To the reader: each result here is what a machine-learned model estimates the named functional would give, not a calculation or measurement. Some random noise has been added.

Within ML-estimated r2SCAN, the bulk-to-interface transfer energy (dopant energy at the best interface site minus that in the semiconductor) for arsenic substituting for Si at the boundary between SiGe(110) and a film of V$_5$Si$_3$ (relaxed from COD 1539602) (remark: an idealized interface) comes to -1.2 eV.
What does ML-estimated r2SCAN give for the bulk-to-interface segregation energy of indium at a site normally held by Si at an interface site in the Lu$_3$Si$_5$/Si(111) stack (remark: an idealized interface)? about -1.0 eV.
For the segregation energy (best interface site versus semiconductor bulk, negative values favour pile-up) of antimony occupying one Ge site at the interface of Ge(110) with an overlayer of HfGe (remark: an idealized interface), ML-estimated r2SCAN yields -0.79 eV.
In the ML-estimated r2SCAN description of the beryllium-on-Si substitution at an interface site in the ScGe (CrB type)/Si(110) stack (remark: an idealized interface), the interfacial dopant segregation energy is about -2.2 eV.
The ML-estimated r2SCAN number for the interfacial dopant segregation energy of one tellurium atom in place of a host Si atom at the junction of ScGa$_3$ and Si(110) (remark: an idealized interface) is -3.1 eV.
Density functional theory with ML-estimated r2SCAN puts the segregation energy (energy change on moving the dopant from inside the semiconductor to its most stable interface site) for the In_Si substitutional defect at the interface that SiGe(110) forms with Na (bcc) (remark: an idealized interface) at -1.1 eV.
For reference, the ML-estimated r2SCAN dopant segregation energy (positive if the dopant prefers the semiconductor interior to every interface site) for an interface between V$_3$Ge and Si(110) containing a single tin atom replacing Si (remark: an idealized interface) is -0.25 eV.
Here the segregation energy per dopant atom for cobalt at an interstitial site at the interface of amorphous Al$_{0.5}$Ca$_{0.5}$O$_{0.91}$N$_{0.23}$ on Si$_3$Ge(001) (remark: an idealized interface; a learned potential made the glass) is given by ML-estimated r2SCAN as about -0.31 eV.
The entry for an extra sulfur atom between lattice sites at an interface site in the amorphous Ga$_{0.7}$La$_{0.3}$O$_{1.5}$/Si(001) stack (remark: an idealized interface; a learned potential made the glass) records the ML-estimated r2SCAN interface segregation energy (lowest-energy interface site minus semiconductor bulk site) as -2.2 eV.
For an extra hydrogen atom between lattice sites in the interfacial region of Tl (hcp)/Si(001) (remark: an idealized interface), ML-estimated r2SCAN gives the interface segregation energy as -1.7 eV.
For gallium on a host lattice site at an interface site in the LaSi/Ge(110) stack (remark: an idealized interface), the segregation energy (negative when the best interface site is more stable than a site inside the semiconductor) expected from ML-estimated r2SCAN is 0.0 eV.
Question: For the TaRu (relaxed from COD 1523017)/Si(111) heterointerface hosting arsenic occupying one Si site (remark: an idealized interface), what is the segregation energy in ML-estimated r2SCAN? Answer: -0.7 eV.
